In place of calculations or measurements, all entries below give a machine-learned model's estimate of what the named method would yield. Some random noise has been added.

Note that the ML-estimated HSE E$_{b}$ (energy released on pairing) for neutral defects for the complex formed by a substitutional Ag atom and an interstitial W atom (Ag$_{\mathrm{Ge}}$–W$_{\mathrm{i}}$) in diamond-cubic Ge is about 1.7 eV.
If you need the vacancy-dopant cluster binding energy (amount by which the neutral cluster lies below all its isolated neutral parts) for a single As3SbV defect in diamond-cubic Ge (Fd-3m), ML-estimated HSE gives 6.4 eV.
The ML-estimated HSE functional places the total binding energy (fully separated minus clustered, neutral charge states throughout) for a cluster of one P and two As substituted next to a vacancy in α-germanium at 4.54 eV.
In the ML-estimated HSE description of the dopant-decorated vacancy AlSe2V in elemental silicon, the cluster binding energy (isolated neutral vacancy and dopants minus the neutral cluster) is 6.58 eV.
For diamond cubic Si containing an extra F atom between lattice sites attached to the dopant-decorated vacancy Ge4V, the ML-estimated HSE interstitial trapping energy (energy before capture minus energy after, neutral charge states throughout) is about 1.9 eV.
Method: ML-estimated HSE; property: interstitial detachment energy (cost of moving the added interstitial far from the cluster, all species neutral); structure: elemental silicon containing an interstitial F atom attached to a dopant-vacancy complex of composition Se2V; value: 3.0 eV.
